ML estimates for real and hypothetical materials.

At the ML-r2SCAN level, TiVMoPt (F-43m) shows an absorption of a small sphere in water (700 to 1350 nm) of 2.90 μm²/μm³.